Estimated by a model fitted to DFT

ML-HSE06 predicts that the Mn_In-Zn_Ga pair in InGaZnO4 [P2/m] (an ordered alloy) has a binding energy (positive if they attract) (Mn_In(+1) + Zn_Ga(0) → Mn_In–Zn_Ga(+1)) of 0.46 eV. ML-HSE06 gives Mo on Ga's site next to interstitial Li in β-Ga2O3 a binding energy, neutral complex from neutral partners of 0.08 eV. ML-HSE06 gives a C_Al substitution next to interstitial copper in α-Al2O3 a charge-conserving binding energy for C_Al(-3) + Cu_i(0) → C_Al–Cu_i(-3) of 4.67 eV. ML-estimated HSE06 gives a single Fe interstitial directly beside the Ti-on-Ge substitution in rutile GeO2 a neutral complex dissociation energy of 0.26 eV. estimated HSE06 gives a nearest-neighbor pair of a K atom at an interstitial site and an Al atom occupying a Si site in HfSiO4 [I41/amd] a binding energy of the neutral pair of 6.84 eV. ML-estimated HSE06 gives Zn occupying one Ge site immediately neighbouring one O atom in an interstitial position in diamond-cubic Ge a complex binding energy, Zn_Ge(-2) + O_i(0) + h⁺ → Zn_Ge–O_i(-1) of 0.13 eV. ML-predicted HSE06 gives phosphorus at a hafnium site paired with a vacancy on the oxygen site in monoclinic HfO2 a neutral-state association energy of 1.64 eV. surrogate HSE06 predicts that Ge on Zr's site next to interstitial F in Hf0.5Zr0.5O2 in hafnia's polar orthorhombic form, with Hf and Zr in alternate (001) planes has a binding energy of the complex formed via Ge_Zr(0) + F_i(0) → Ge_Zr–F_i(0) of 0.43 eV. ML-HSE06 hybrid DFT gives Si on Al's site next to interstitial vanadium (V, which isn't a vacancy) in wurtzite AlN [P63mc] a binding energy E_b for Si_Al^{+} + vanadium_i^{+} → (Si_Al-vanadium_i)^{2+} (energy cost of separating the pair) of -0.39 eV. surrogate HSE06 predicts that a nearest-neighbor pair of S replacing an O atom and Hf in place of one Si atom in α-quartz SiO2 has a complex binding energy for total charge 0 of 0.08 eV. ML-estimated HSE06 gives sodium in place of one indium atom beside aluminum substituting for indium in bixbyite In2O3 an association energy for Al_In(0) + Na_In(0) → Al_In–Na_In(0) of 0.57 eV. estimated HSE06 gives an extra, interstitial F atom beside a C interstitial in zinc-blende InP a binding energy associated with C_i(+2) + F_i(-1) → C_i–F_i(+1) of 1.61 eV. ML-estimated HSE06 predicts that the Fe_i-Mn_i pair in silicon has a fixed-charge binding energy for Fe_i(0) + Mn_i(0) → Fe_i–Mn_i(0) of 0.57 eV. ML-estimated HSE06 predicts that Ta on Si's site next to interstitial vanadium (V, which isn't a vacancy) in 3C-SiC [F-43m] has a pair binding energy for Ta_Si^+ + vanadium_i^+ ⇌ (Ta_Si-vanadium_i)^2+ (> 0 is attractive) of 0.1 eV. ML-HSE06 gives Ga on Zr's site next to interstitial K in m-ZrO2 a complex binding energy, Ga_Zr(+1) + K_i(+1) → Ga_Zr–K_i(+2) of 0.54 eV. estimated HSE06 predicts that Pt substituting for C and the K interstitial side by side in cubic diamond (C) has an energy gain upon Pt_C(-1) + K_i(+1) → Pt_C–K_i(0) of 2.2 eV.